* Bi (0001)–Y2SiO5 (−111) interface: ML-r²SCAN+rVV10 with HSE06 band edges Schottky barrier height for electrons 3.33 eV
* K (110)–β-gallia-type Ga2O3 (100) interface: ML-r²SCAN+rVV10 with HSE06 band edges Schottky barrier height for electrons -0.31 eV
* Co (0001)–BaO (110) interface: ML-r²SCAN+rVV10 with HSE06 band edges Schottky barrier height for electrons 0.49 eV
* Mg (0001)–YAlO3 (010) interface: ML-r²SCAN+rVV10 with HSE06 band edges Schottky barrier height for electrons 2.99 eV
* Y (0001)–LaAlO3 (10−10) interface: ML-r²SCAN+rVV10 with HSE06 band edges Schottky barrier height for electrons 1.01 eV
* Pt3Sn (111)–ZrSiO4 (101) interface: ML-r²SCAN+rVV10 with HSE06 band edges Schottky barrier height for electrons 3.47 eV
* Mg (0001)–YOF (0001) interface: ML-r²SCAN+rVV10 with HSE06 band edges Schottky barrier height for electrons 1.80 eV
* Pt3Sn (111)–ZrO2-terminated BaZrO3 (001) interface: ML-r²SCAN+rVV10 with HSE06 band edges Schottky barrier height for electrons 2.29 eV
* Ag(001) on MgTiO3(10−14) (ilmenite structure): ML-r²SCAN+rVV10 with HSE06 band edges Schottky barrier height for electrons 1.08 eV
* Cr (110)–rutile-type GeO2 (100) interface: ML-r²SCAN+rVV10 with HSE06 band edges Schottky barrier height for electrons 0.19 eV
* Pt (001)–LiYF4 (112) interface: ML-r²SCAN+rVV10 with HSE06 band edges Schottky barrier height for electrons 5.13 eV
* Ag(111) on Nb2O5(100) (B-type pentoxide structure): ML-r²SCAN+rVV10 with HSE06 band edges Schottky barrier height for electrons 0.28 eV
* Pt (001)–Sb2O3 (100) interface: ML-r²SCAN+rVV10 with HSE06 band edges Schottky barrier height for electrons 1.75 eV
* Sb(0001) on BaO-ended BaSnO3(001) (cubic perovskite structure): ML-r²SCAN+rVV10 with HSE06 band edges Schottky barrier height for electrons 0.62 eV
* Na (110)–Sr2TiO4 (001) interface: ML-r²SCAN+rVV10 with HSE06 band edges Schottky barrier height for electrons 0.18 eV
* TiN (001)–Sr-terminated SrHfO3 (010) interface: ML-r²SCAN+rVV10 with HSE06 band edges Schottky barrier height for electrons 1.14 eV
* Cu3Au (111)–baddeleyite-type HfO2 (−111) interface: ML-r²SCAN+rVV10 with HSE06 band edges Schottky barrier height for electrons 2.10 eV
* Pt (001)–BeAl2O4 (100) interface: ML-r²SCAN+rVV10 with HSE06 band edges Schottky barrier height for electrons 5.72 eV
* TiN (001)–KBr (110) interface: ML-r²SCAN+rVV10 with HSE06 band edges Schottky barrier height for electrons 1.32 eV
* Pt (001)–MgCO3 (10−14) interface: ML-r²SCAN+rVV10 with HSE06 band edges Schottky barrier height for electrons 3.58 eV
* CoAl (110)–Ta2O5 (110) interface: ML-r²SCAN+rVV10 with HSE06 band edges Schottky barrier height for electrons 1.48 eV
* RuAl (110)–MgTiO3 (10−14) interface: ML-r²SCAN+rVV10 with HSE06 band edges Schottky barrier height for electrons 1.17 eV
* Ru(0001) on ZrO2-ended BaZrO3(001) (cubic perovskite structure): ML-r²SCAN+rVV10 with HSE06 band edges Schottky barrier height for electrons 1.79 eV
* Mo(110) on NaTaO3(010) (orthorhombic perovskite structure): ML-r²SCAN+rVV10 with HSE06 band edges Schottky barrier height for electrons 0.13 eV